According to ML-r2SCAN, the (3-2-12) surface of rhombohedral SrBa2TeO6 [R-3, #148] has a γ_surf of 1.12 J m-2.
At the ML-r2SCAN+rVV10 with HSE06 band edges level, the TiSe2/ZrSe3 monolayer contact (remark: this method failed a lab check) shows a Schottky barrier to the conduction band of 0.81 eV.
At the ML-r2SCAN with HSE06 band edges level, Ti3SiC2 in contact with Ga2AsSb (001) (remark: this method failed a lab check) shows a Schottky barrier to the conduction band of 0.01 eV.
At the ML-r2SCAN+U level, the (10-1) surface of SrLa2O4 [C2/c] shows an E_vac − E_VBM of 4.53 eV.
According to ML-r2SCAN with HSE06 band edges, Mg(i) in trigonal MgSr2Se3 [P-3m1, #164] (in the growth that favours it most) (remark: further charges may be stable) has a formation energy ΔE_f with the Fermi level at the center of the bandgap of 0.43 eV.
According to ML-r2SCAN+rVV10, amorphous GaGeTeS (atomic ratio Ga:Ge:Te:S = 13:53:25:9) (remark: a learned potential made the glass) has a formation energy per atom (E_form) of -0.02 eV/atom.
At the ML-r2SCAN level, the (121) surface of SbO(PO4) [P42/m] shows a γ_surf of 1.08 J m-2.
At the ML-r2SCAN+rVV10 level, the (130) surface of orthorhombic RuONCl3 [Cmcm, #63] shows a γ_surf of 0.16 J m-2.
At the ML-r2SCAN+rVV10 level, amorphous Te40Ag40Mg13Ge7 oxide (remark: a learned potential made the glass) shows a formation energy per atom (E_form) of -1.24 eV/atom.
According to ML-r2SCAN with HSE06's shift, amorphous Zr18.1Nb13.1O68.8 (remark: a learned potential made the glass; this method failed a lab check) has a predicted Tauc bandgap E_g of 4.34 eV.
At the ML-r2SCAN level, rhombohedral Sc2MgYSi2 [R3m, #160] shows a shear modulus of 50 GPa.
According to ML-r2SCAN+rVV10, the Td-WTe2/PtSe2 monolayer contact has a work per unit area to rigidly separate the interface of 0.27 J m-2.
According to ML-r2SCAN, the (001) surface of Cs8Nb2Ru2O15 [P-1] has a γ_surf of 0.19 J m-2.
According to ML-RPBE, the (301) surface of tetragonal Al4Nb2Tm [I4/mmm, #139] has a ΔE_O (RPBE) of -2.17 eV.
According to ML-r2SCAN, Sr3Sn3Sb4As2O24 [P-1] has a static dielectric constant of 11.7.
According to ML-r2SCAN+U+rVV10, FeBrF6 [P21] has a formation enthalpy of -1.71 eV/atom.